Surrogate-model predictions

α-Al2O3 in R-3c, Si at a site normally held by O and substitutional Cl on the O site on neighbouring sites by ML-predicted HSE06 → charge-neutral pair binding energy 4.85 eV
wurtzite GaN, complex of In at a Ga site and a Ni interstitial by ML-HSE06 → association energy for In_Ga(0) + Ni_i(0) → In_Ga–Ni_i(0) 0.11 eV
monoclinic HfO2, interstitial Cr next to interstitial Li by ML-HSE06 → binding energy with the Fermi level at mid-gap -0.09 eV
4H-SiC, Na on the Si sublattice directly beside the Al_Si substitutional defect by ML-predicted HSE06 → fixed-charge binding energy for Al_Si(-1) + Na_Si(-3) → Al_Si–Na_Si(-4) -1.4 eV
monoclinic ZrO2, nearest-neighbour configuration of substitutional As on the Zr site and the La-on-Zr substitution by surrogate HSE06 → fixed-charge binding energy (q = 0) 0.73 eV
α-quartz SiO2, Fe_Si-Ga_Si pair by ML-HSE06 → binding energy (positive if they attract) (Fe_Si(-1) + Ga_Si(-1) → Fe_Si–Ga_Si(-2)) -1.11 eV
diamond-cubic Ge, substitutional tellurium on the germanium sublattice beside sulfur substituting for germanium by estimated HSE06 → binding energy (positive if they attract) (between neutral defects) 1.67 eV
cubic BAs in F-43m, single Mo atom replacing B with the Fe interstitial as its nearest neighbour by ML-predicted HSE06 → energy gain upon Mo_B(0) + Fe_i(0) → Mo_B–Fe_i(0) 0.68 eV
wurtzite AlN in P63mc, Nb at an Al site beside Ca at an Al site by ML-predicted HSE06 → Fermi-level-dependent binding energy at the conduction band's bottom -0.12 eV
beta-Si3N4 in P63/m, In on the Si site beside Ca on the Si site by ML-HSE06 → charge-conserving binding energy for Ca_Si(-1) + In_Si(-1) → Ca_Si–In_Si(-2) -0.35 eV
diamond cubic Si in Fd-3m, In_Si substitutional defect and substitutional Ag on the Si site side by side by surrogate HSE06 → binding energy (positive if they attract) (between neutral defects) 1.4 eV
crystalline InGaZnO4, with Ga and Zn ordered in rows, Mg occupying one Zn site paired with the S-on-O substitution at nearest-neighbour distance by ML-estimated HSE06 → binding energy in the neutral charge state -0.2 eV
wurtzite ZnO in P63mc, Al_Zn-C_O complex by surrogate HSE06 → Fermi-level-dependent binding energy at the conduction band's bottom 0.72 eV
zinc-blende GaAs, single Cr interstitial adjacent to the V_As defect by surrogate HSE06 → fixed-charge binding energy for v_As(0) + Cr_i(+1) → v_As–Cr_i(+1) 1.72 eV
zinc-blende InP in F-43m, fluorine atom occupying a phosphorus site beside aluminum substituting for indium by ML-HSE06 → energy lowering upon pairing, Al_In(0) + F_P(0) → Al_In–F_P(0) 0.36 eV
zinc-blende ZnSe, complex of Mn substituting for Zn and the Se vacancy by surrogate HSE06 → reaction energy gain for Mn_Zn(-1) + v_Se(0) → Mn_Zn–v_Se(-1) 0.71 eV
bixbyite In2O3, 1NN complex of Ga on the In sublattice with one Be atom in place of a host In atom by ML-predicted HSE06 → binding energy evaluated at the conduction band's bottom -0.01 eV
c-BN, nearest-neighbor pair of a C atom at an interstitial site and Nb substituting for B by ML-estimated HSE06 → energy lowering upon pairing, Nb_B(0) + C_i(-1) → Nb_B–C_i(-1) 3.27 eV
zinc-blende CdTe in F-43m, complex of selenium in place of one tellurium atom and an iron interstitial by ML-predicted HSE06 → binding energy of the pair in charge state +2 0.15 eV
β-Ga2O3, nearest-neighbour pair of substitutional I on the O site and the F_i defect by surrogate HSE06 → association energy for I_O(+2) + F_i(+1) → I_O–F_i(+3) 1.19 eV
rutile SnO2, Nb replacing a Sn atom paired with W replacing a Sn atom by ML-predicted HSE06 → binding energy in the neutral charge state 0.22 eV
rutile (TiO2), Nb_Ti-Zn_Ti pair by ML-estimated HSE06 → binding energy (positive if they attract) (Nb_Ti(+1) + Zn_Ti(-2) → Nb_Ti–Zn_Ti(-1)) 0.18 eV
HfSiO4 in I41/amd, F substituting for O next to Si replacing a Hf atom by ML-HSE06 → binding energy (positive if they attract) (F_O(-1) + Si_Hf(-2) → F_O–Si_Hf(-3)) 0.36 eV
2H-MoS2 in P63/mmc, pair made of Ti at the Mo position and vanadium at an interstitial site by ML-DFT-HSE06 → binding energy (positive if they attract) (Fermi level at the conduction band's bottom) 1.19 eV
rock-salt MgO, V_O-Mn_i complex by ML-HSE06 → binding energy in the neutral charge state 1.05 eV